Surrogate-model predictions for materials that may not exist (not simulated directly).

[ML-r²SCAN, quasi-harmonic to first order] La12O15N2 [R32, No. 155]: r2SCAN-calculated average linear thermal expansivity at T = 300 K = 8.6 ppm/°C
[ML-r²SCAN+rVV10, quasi-harmonic to first order] Rb3YP2 [P-3m1]: r2SCAN-calculated average linear thermal expansivity at T = 300 K = 21.7 ppm/°C
[ML-DFT (r2SCAN)] TeSb2O8 [P-31m, No. 162]: estimated band gap = 1.70 eV
[ML-DFT (r2SCAN)] Cs3BP2 [C2/c, No. 15], (110) slab: ionisation energy = 2.71 eV
[ML-r²SCAN with hybrid band edges] amorphous Al0.8Hf0.2O0.97N0.42/Si3Ge interface (remark: a learned potential made the glass; this method failed a lab check): conduction-edge offset (Al0.8Hf0.2O0.97N0.42 minus Si3Ge) = 1.51 eV
[ML-r²SCAN with HSE06's shift] glassy As–Sb–Te–Se (4 at.% As, 46 at.% Sb, 35 at.% Te and 15 at.% Se) (remark: a learned potential made the glass; this method failed a lab check): estimated Tauc optical gap = 0.62 eV
[ML-r²SCAN+rVV10, averaged at 300 K] Au4Br3Cl [Cmm2]: mean hole effective mass mh* = 0.78 m_0
[ML-DFT (r2SCAN)] Sn2Mn8Sr3P6 [Pnnn, No. 48]: E_f = -0.73 eV atom⁻¹
[ML-hybrid DFT (HSE06)] Mg2TeSe [Cm, No. 8], Br substituting for Se (remark: further charges may be stable): ε(-/0) − Ev = 3.03 eV
[ML-r²SCAN on a learned potential's paths] ZnMoO4 [I41/a], Zn migration by the vacancy mechanism, charge: 2, path: the easiest: Em = 1.26 eV
[ML-DFT (r2SCAN)] ZnTa4Si [P4/mcc, No. 124]: shear modulus = 130 GPa
[ML-r²SCAN+rVV10] cubic cadmium fluoride (111) with a cubic terbium arsenide (100) overlayer (remark: this method failed a lab check): work of separation = 1.09 J m⁻²
[ML-r²SCAN+rVV10] K2S [P42_12, No. 90], (001) slab: surface energy per unit area = 0.31 J m⁻²
[ML-r²SCAN+U] VNb2Sr3O9 [P-3m1, No. 164]: shear modulus = 94 GPa
[ML-HSE06 + SOC] In0.875Ga0.125As0.375P0.625–In0.875Ga0.125As heterointerface on a (001) GaP substrate (remark: this method failed a lab check): electron barrier from In0.875Ga0.125As0.375P0.625 into In0.875Ga0.125As = -0.29 eV
[ML-r²SCAN+rVV10] bilayer Bi2SeS2 (remark: this method failed a lab check): work of separation = 0.273 J m⁻²
[ML-r²SCAN+rVV10] CuAu(101) on a Si-ended pentamolybdenum trisilicide (110) (W5Si3 type) substrate (remark: this method failed a lab check): work of separation = 2.60 J m⁻²
[ML-r²SCANh] MoCa2O4 [C2/c, No. 15]: electronic dielectric constant = 4.53
[ML-r²SCAN+rVV10] Immm Na2PtO2(001) on Im-3m W(110) (remark: this method failed a lab check): work of separation = 0.84 J m⁻²
[ML-r²SCAN+rVV10] cubic yttrium oxide (110) with a hexagonal lutetium(0001) overlayer (remark: this method failed a lab check): work of separation = 1.87 J m⁻²
[ML-r²SCAN with HSE06's shift] amorphous Ge35Ga17As4Te44 (remark: a learned potential made the glass; this method failed a lab check): estimated Tauc optical gap = 0.56 eV
[ML-DFT (r2SCAN)] crystalline AlW on top of amorphous alumina (remark: a learned potential made the glass; this method failed a lab check): Φm,eff = 3.88 eV
[ML-r²SCAN+U] PbS3O10 [Pbcn, No. 60]: E_f = -1.44 eV atom⁻¹
[ML-DFT (r2SCAN)] TiMg2O4 [Pnma, No. 62] (remark: without LO-TO splitting): maximum zone-center phonon frequency (no LO-TO splitting) = 842 cm⁻¹
[ML-r²SCAN+U and HSE06] SrFeBP2O10H2 [C2/c, No. 15]: εs = 8.8
[ML-r²SCAN+U] Ni2O2·H2O [P-1, No. 2] (remark: without LO-TO splitting): maximum zone-center phonon frequency (no LO-TO splitting) = 3574 cm⁻¹
[ML-r²SCAN+rVV10] Pd3P4S2 [P21/c]: E_f = -0.45 eV atom⁻¹
[ML-DFT (r2SCAN)] SrVC4 [P321]: estimated band gap = 0.00 eV
[ML-r²SCAN+rVV10] palladium(110)/ML tin monosulfide: work of adhesion W_adh for rigid separation = 3.01 J m⁻²
[ML-r²SCAN+rVV10] two-layer KF(H2O)2 slab (remark: this method failed a lab check): work of separation = 0.563 J m⁻²
[an ML model of a dielectric-dependent hybrid + SOC] Ba0.5Pb0.5HfO3–lanthanum scandate heterointerface on a (001) Ba0.5Pb0.5Hf0.25Sn0.75O3 substrate (remark: this method failed a lab check): hole barrier from Ba0.5Pb0.5HfO3 into LaScO3 = 0.38 eV
[ML-r²SCAN+rVV10] glassy Ge–Si–S (27 at.% Ge, 32 at.% Si and 41 at.% S) (remark: a learned potential made the glass): mass density (ρ) = 2.86 g/cm^3